Machine-learning estimates, not calculations

At the surrogate r2SCAN level, mobile interstitial Co, q = +2 in 4H-SiC shows a rate-limiting migration barrier of 2.46 eV.